Surrogate-model predictions

{"compound": "beta-Ga2O3", "space_group": "C2/m", "system": "Ni on Ga's site next to interstitial Ga", "method": "surrogate HSE06", "binding energy Eb ((Ni_Ga–Ga_i)^{2+} from Ni_Ga^{-} + Ga_i^{3+}, positive if bound) [eV]": 2.04}
{"compound": "indium gallium zinc oxide", "space_group": "P2/m", "system": "aluminum substitutional on zinc adjacent to a beryllium substitutional on gallium, alloy in an ordered configuration", "method": "ML-estimated HSE06", "remark": "shallow levels aren't counted", "trap level Et − Ev (+/0) [eV]": 0.41}
{"compound": "zinc-blende GaAs", "space_group": "F-43m", "system": "Cl on As's site next to interstitial Cu", "method": "ML-predicted HSE06", "binding energy Eb ((Cl_As–Cu_i)^{3+} from Cl_As^{2+} + Cu_i^{+}, positive if bound) [eV]": -0.44}
{"compound": "4H-SiC", "space_group": "P63mc", "system": "Ag on C's site next to Cl on C's site", "method": "estimated HSE06", "binding energy Eb ((Ag_C–Cl_C)^{0} from Ag_C^{2-} + Cl_C^{2+}, positive if bound) [eV]": 3.02}
{"compound": "zinc-blende CdTe", "space_group": "F-43m", "system": "Na on Cd's site next to P on Te's site", "method": "ML-predicted HSE06", "binding energy Eb ((Na_Cd–P_Te)^{0} from Na_Cd^{-} + P_Te^{+}, positive if bound) [eV]": 0.8}
{"compound": "hafnium(IV) oxide", "space_group": "Pca21", "system": "silicon substitutional on oxygen adjacent to a tantalum substitutional on hafnium", "method": "ML-predicted HSE06", "remark": "shallow levels aren't counted", "trap level Et − Ev (5+/3+) [eV]": 2.55}
{"compound": "α-quartz silicon(IV) oxide", "space_group": "P3221", "system": "aluminum substitutional on silicon adjacent to a vacancy on the silicon sublattice", "method": "surrogate HSE06", "remark": "shallow levels aren't counted", "trap level Et − Ev (2−/3−) [eV]": 5.5}
{"compound": "diamond cubic Si", "space_group": "Fd-3m", "system": "Au on Si's site next to Co on Si's site", "method": "ML-estimated HSE06", "binding energy Eb (neutral pair from neutral constituents, positive if bound) [eV]": 1.35}
{"compound": "HfSiO4", "space_group": "I41/amd", "system": "Ga on Si's site next to Sb on Si's site", "method": "estimated HSE06", "remark": "shallow levels aren't counted", "trap level Et − Ev (2−/4−) [eV]": 7.21}
{"compound": "lanthanum sesquioxide", "space_group": "P-3m1", "system": "Zr_i migration, hexagonal, 4+ charge state", "method": "ML-predicted HSE06", "migration barrier [eV]": 1.68}
{"compound": "indium monophosphide", "space_group": "F-43m", "system": "diffusion of indium-site niobium via indium vacancies, zinc-blende, 1- charge state", "method": "ML-predicted r2SCAN", "migration barrier [eV]": 1.9}
{"compound": "fluorite calcium difluoride", "system": "carbon substitutional on fluorine adjacent to a tellurium substitutional on fluorine", "method": "estimated HSE06", "binding energy Eb (Fermi level in the middle of the gap, positive if bound) [eV]": 3.68}